# Values estimated by a neural network for possibly hypothetical materials

According to ML-r²SCAN+rVV10, the (110) surface of Co2O3 (Pbcn) has a surface energy of 2.45 J/m2.

According to ML-r²SCAN+rVV10 with HSE06 band edges, the ML GeS/1T-TaS2 interface (remark: this method failed a lab check) has an electron barrier of 1.94 eV.

At the ML-RPBE level, the (010) surface of RbTlO2 (Fdd2) shows an adsorption energy of H by RPBE of -1.12 eV.

According to ML-r²SCAN+rVV10 with HSE06 band edges, P_{Li} in KNaLiP7 (P212121, #19) (remark: further charges may be stable) has a transition level above valence band (0/-1) of 1.99 eV.